Learned estimates of DFT results for materials that may not exist (not calculations).

ML-r2SCAN predicts that Cs2MgSiSe4 [I-42m, No. 121] has a vibrational free energy (600 K) of -200 meV/atom. ML-r2SCAN predicts that RhPt2S4 [P2/m, No. 10] has a vibrational free energy (600 K) of -102 meV/atom. ML-r²SCAN+U predicts that MnTaV2O6 [P1, No. 1] has a vibrational free energy (600 K) of -41 meV/atom. ML-r2SCAN gives Ba2CaO3 [Immm, No. 71] a vibrational free energy (600 K) of -138 meV/atom. ML-r2SCAN gives Cu8Ge4Te3Se9 [Cmc2_1, No. 36] a vibrational free energy (600 K) of -186 meV/atom. ML-r²SCAN+U predicts that BaCuMn2O5 [P4/mmm, No. 123] has a vibrational free energy (600 K) of -64 meV/atom. ML-r²SCAN+rVV10 gives Sr12Ca2HgSe15 [P-1, No. 2] a vibrational free energy (600 K) of -206 meV/atom. ML-r2SCAN gives YNiIn [P-62m, No. 189] a vibrational free energy (600 K) of -193 meV/atom. ML-r2SCAN predicts that MnSc3S6 [P6_322, No. 182] has a vibrational free energy (600 K) of -114 meV/atom. ML-r2SCAN gives LaRu2Sc2B [P4/mmm, No. 123] a vibrational free energy (600 K) of -135 meV/atom. ML-r²SCAN+U predicts that Tl2Co2Ni2O7 [P-1, No. 2] has a vibrational free energy (600 K) of -78 meV/atom. ML-r2SCAN gives GaTa3N6 [I4_1/amd, No. 141] a vibrational free energy (600 K) of -42 meV/atom. ML-r²SCAN+U predicts that Sr4CrWO8 [C2/m, No. 12] has a vibrational free energy (600 K) of -76 meV/atom. ML-r²SCAN+rVV10 predicts that Ba2YAlO5 [Cmc2_1, No. 36] has a vibrational free energy (600 K) of -80 meV/atom. ML-r2SCAN predicts that NaCu3F7 [P-1, No. 2] has a vibrational free energy (600 K) of -100 meV/atom. ML-r²SCAN+U gives CsVO(PO4) [P2_12_12_1, No. 19] a vibrational free energy (600 K) of -48 meV/atom. ML-r2SCAN predicts that AlCu17As2P7 [P3m1] has a vibrational free energy (600 K) of -153 meV/atom. ML-r2SCAN gives Li4FeH6 [R-3c, No. 167] a vibrational free energy (600 K) of 69 meV/atom. ML-r²SCAN+U gives Cu2MnSiO5 [C2/m, No. 12] a vibrational free energy (600 K) of -40 meV/atom. ML-r2SCAN predicts that ScNb3S6 [P6_322, No. 182] has a vibrational free energy (600 K) of -79 meV/atom. ML-r2SCAN gives Mg3Cu2Rh5F30 [P-1, No. 2] a vibrational free energy (600 K) of -72 meV/atom. ML-r2SCAN predicts that LaIrGa4 [Cmcm, No. 63] has a vibrational free energy (600 K) of -192 meV/atom. ML-r2SCAN gives orthorhombic Li4SnS4 a vibrational free energy (600 K) of -107 meV/atom. ML-r2SCAN gives BaRh2As2 [P4/mmm, No. 123] a vibrational free energy (600 K) of -183 meV/atom.